Compound & Theory & Remark & Static relative permittivity \\
\hline
amorphous Si89B7Al4 oxide & ML-r2SCAN meta-GGA & a learned potential made the glass & 3.79 \\
amorphous B28In29W21Sn22 oxide & ML-r2SCAN meta-GGA & a learned potential made the glass & 11.4 \\
aluminum hafnium zirconium oxynitride glass (Al0.43Hf0.29Zr0.28O0.714N0.714) & ML-r2SCAN meta-GGA & a learned potential made the glass & 19.5 \\
Sn0.5P0.31Ti0.1Zn0.09O2.06 glass & ML-r2SCAN meta-GGA & a learned potential made the glass & 11.1 \\
amorphous Si93Mg7 oxynitride with 42% N & ML-r2SCAN meta-GGA & a learned potential made the glass & 6.22 \\
Sn0.5Si0.25Mg0.25O1.75 glass & ML-r2SCAN meta-GGA & a learned potential made the glass & 10.9 \\
Zr0.46P0.41Ta0.13O2.27 glass & ML-r2SCAN meta-GGA & a learned potential made the glass & 11.8 \\
lanthanum aluminum oxynitride glass (La0.63Al0.37O1.265N0.156) & ML-r2SCAN meta-GGA & a learned potential made the glass & 20.7 \\